gallium nitride (0001) with an iridium monosilicide overlayer by ML-r2SCAN → interface energy E_int 1.48 J m⁻²